Estimates for ideal, clean interfaces

ML-r2SCAN+rVV10 run on P63/mcm Y5Si3(10-10) on P63/m Si3N4(10-10) (remark: this method failed a lab check: work of separation) finished: work of separation = 2.87 J/m²